Neural-network predictions for materials that may not exist (not simulated directly).

We ran ML-r2SCAN meta-GGA on YMg3Hf12C4N12 [R-3m] and found that its estimated bandgap is 0.00 eV. We ran ML-r2SCAN meta-GGA on neutral Va_Nb in NbRh2B [No. 14] (μ_Nb at the Nb-rich limit) and found that its defect formation energy is 3.30 eV.